We used a machine-learned model to estimate what the named method would give for every value below; these are not calculations or measurements. Some random noise has been added.

Estimated segregation energy per dopant atom for an extra Ni atom between lattice sites in the interfacial region of TiPt8/Ge(001) (remark: an idealized interface) (estimated r2SCAN): about -1.7 eV.
In the case of Ti2Pd (relaxed from COD 1522585) on Ge(110) with the Zn interstitial at the interface (remark: an idealized interface), the interfacial segregation energy (energy at the preferred interface site, taking the semiconductor interior as zero) from estimated r2SCAN is about -2.1 eV.
In this work, the segregation energy (final minus initial energy as the dopant leaves the semiconductor interior for the best interface site) for one C atom in an interstitial position placed at the amorphous Al2Ti2O7-on-Si(001) interface (remark: an idealized interface; a learned potential made the glass) at the estimated r2SCAN level is -0.98 eV.
Here the segregation energy (energy change on moving the dopant from inside the semiconductor to its most stable interface site) for the F_i defect at the interface between Mn5Ge3 (Mn5Si3 type) and SiGe(110) (remark: an idealized interface) is given by estimated r2SCAN as -1.5 eV.
With the estimated r2SCAN functional, the energy of segregation (dopant at the optimal interface site minus dopant in the semiconductor) for an extra Nb atom between lattice sites in the interfacial region of W/Si(111) (remark: an idealized interface) works out to -1.7 eV.
The estimated r2SCAN value of the bulk-to-interface transfer energy (dopant energy at the best interface site minus that in the semiconductor) for the Co_i defect at the Ni3B/SiGe(110) interface (remark: an idealized interface) is -2.84 eV.
The predicted interface segregation energy (referenced to the dopant inside the semiconductor, negative if the best interface site attracts it) for Li at an interstitial site at the plane of contact between RhSn2 (relaxed from COD 1523795) and Si(001) (remark: an idealized interface), using estimated r2SCAN, is about -1.08 eV.
Here the interfacial segregation energy (energy at the preferred interface site, taking the semiconductor interior as zero) for the Sn/Si(001) heterointerface hosting a single In atom replacing Si (remark: an idealized interface) is given by estimated r2SCAN as about -1.3 eV.
What does estimated r2SCAN give for the bulk-to-interface transfer energy (dopant energy at the best interface site minus that in the semiconductor) of substitutional Zn at the junction of ZrIr2 and SiGe(001) (remark: an idealized interface)? about -1.96 eV.
For the Ir2Si/Ge(111) interface with interstitial Mn (remark: an idealized interface), the best-site segregation energy at the estimated r2SCAN level of theory is -2.7 eV.
The estimated r2SCAN number for the segregation energy of the N interstitial at the boundary between Ge(001) and a film of Mo (remark: an idealized interface) is -2.30 eV.
In the estimated r2SCAN description of a single Sn atom replacing Ge at the interface between Er5Si3 and Ge(001) (remark: an idealized interface), the interfacial segregation energy (energy at the preferred interface site, taking the semiconductor interior as zero) is about -0.6 eV.
When one Fe atom in an interstitial position at the interface of Si(001) with an overlayer of amorphous Si0.7Ge0.3O2 (remark: an idealized interface; a learned potential made the glass) is treated with estimated r2SCAN, the interfacial dopant segregation energy is -0.3 eV.
Turning to B on a host lattice site at the interface that Si(001) forms with NbRh3 (remark: an idealized interface), the estimated r2SCAN interfacial dopant segregation energy amounts to -0.9 eV.
The estimated r2SCAN result for the solute segregation energy (energy with the dopant at its preferred interface site less that with it in the semiconductor) of B occupying one Si site at the WC (WC type)/Si(111) interface (remark: an idealized interface) is -0.4 eV.
If estimated r2SCAN is used for the Na_i defect at the interface between HfIr3 (relaxed from COD 1522740) and Si(001) (remark: an idealized interface), the resulting dopant segregation energy (best interface site relative to the semiconductor interior, negative if the interface is preferred) is about -2.1 eV.
The entry for substitutional In on the Ge site in the interfacial region of Ni3Si/Ge(110) (remark: an idealized interface) records the estimated r2SCAN best-site segregation energy as -1.2 eV.
The segregation energy (minimum dopant energy over interface sites minus its energy within the semiconductor) for the Ge_Si substitutional defect at the interface that Si(111) forms with Au (remark: an idealized interface), according to estimated r2SCAN, is 0.1 eV.
